Estimates from a network trained on simulations for possibly hypothetical materials (not simulated directly).

Calculations on a CsHoTe4(100) slab (space group P4/nbm) (from the bulk band edges) with ML-HSE (remark: 4f levels left out) yield a VBM depth below vacuum of 4.2 eV. With ML-r2SCAN+rVV10, we obtain for a MgS3(100) slab (space group P-421m) (from the bulk band edges) a VBM depth below vacuum of 6.0 eV. With ML-r²SCAN, we obtain for a Ba2YAg5S6(010) slab (space group C2/m) (from the bulk band edges) a VBM depth below vacuum of 4.6 eV. Calculations on the (101) surface of LiTcO4 (space group I41/a) (from the bulk band edges) with ML-r²SCAN yield a VBM depth below vacuum of 8.1 eV. Calculations on the (11-24) surface of PbFeNpO6 (space group P-31c) (from the bulk band edges) with ML-r2SCAN+U yield a VBM depth below vacuum of 6.1 eV. With ML-HSE, we obtain for a Na5Li3Ti2S8(101) slab (space group C2/c) (from the bulk band edges) a VBM depth below vacuum of 5.8 eV. With ML-r²SCAN, we obtain for a MgZn4S5(11-21) slab (space group P3m1) (from the bulk band edges) a VBM depth below vacuum of 6.3 eV. Calculations on the (010) surface of Sr6FeAg2Te3O18 (space group P-1) (from the bulk band edges) with ML-HSE yield a VBM depth below vacuum of 5.4 eV.